Surrogate-model predictions for real and hypothetical materials (not calculations):

## amorphous Ge11As9Ga5Te75
an ML model of a learned potential results
mass per unit volume: 5.42 g/cc

## VHfAs3O11(010) slab (P2/c)
ML-r²SCAN+U results
ionization potential: 7.01 eV